Machine-learning estimates, not calculations

| Crystal | Case | Method | Neutral binding energy [eV] |
|---|---|---|---|
| wurtzite ZnO | Cu_Zn-Ge_Zn complex | estimated HSE06 | 0.62 |